Within an ML model of a dielectric-dependent hybrid + spin-orbit coupling, KNbO3/BiGaO3 on Ba0.5Sr0.5Hf0.25Sn0.75O3(001) (remark: this method failed a lab check) is found to have a ΔEv (first layer relative to the second layer) of -0.49 eV.
Within ML-DFT-r2SCAN, KNaBaO2 in No. 164 is found to have a static εr of 15.6.
Within an ML model of the study of adsorption in HSE06+D4 (starting from r2SCAN+rVV10's structures), a (100)-oriented surface of Al2Zn2Cd4S9 in No. 82 is found to have a S adsorption energy (HSE06+D4) of 0.09 eV.
Within ML-DFT-r2SCAN, Ba2NaFeCo2As4 in No. 139 is found to have an E_f of -0.70 eV atom⁻¹.
At2ZnAl3PS5 in P-4 was studied in ML-HSEsol, where its predicted band-gap energy equals 2.51 eV.
A (0001)-oriented surface of InAs2Te4 in No. 166 was studied in ML-r2SCAN+rVV10, where its workfunction equals 4.63 eV.
Ba15Co5O24 in No. 47 was studied in ML-DFT-r2SCAN, where its bulk modulus equals 87 GPa.
the GeH bilayer was studied in ML-r2SCAN+rVV10 (remark: this method failed a lab check), where its work of separation equals 0.219 J m⁻².